Estimated by a model fitted to DFT

ML-predicted HSE06 hybrid DFT run on zinc blende InP in F-43m, indium vacancy neighboring an arsenic dopant on a phosphorus site finished: Eb for As_P^{0} + V_In^{2-} → (As_P–V_In)^{2-} (energy cost of separating the pair) = 0.45 eV
ML-estimated HSE06 hybrid DFT run on HfZrO4 in Pc, silicon dopant on a hafnium site neighboring an iron dopant on a zirconium site, alloy in an ordered configuration (remark: shallow levels aren't counted) finished: (4−/5−) transition level above the valence band = 5.55 eV